Approximate values from a learned model for real and hypothetical materials.

Compound	Space group	Method	Remark	top zone-centre optical mode [1/cm]
InCrS3	Pnma	ML-r2SCAN	without LO-TO splitting	373
Rb2Fe6Mo3O19	Pc	ML-HSE06	without LO-TO splitting	967
LiPrTe4	P4/nbm	ML-r2SCAN+rVV10	without LO-TO splitting	263
Ti2CN	P4/mmm	ML-r2SCAN	without LO-TO splitting	656
HfMoO5	Pnma	ML-HSEsol	without LO-TO splitting	1053
LiMnI3Cl2	Ima2	ML-HSEsol	without LO-TO splitting	336
K6FeCl8	Immm	ML-r2SCAN+rVV10	without LO-TO splitting	238
Zr3Ag3BiSb2O12	Pmmm	ML-r2SCAN	without LO-TO splitting	756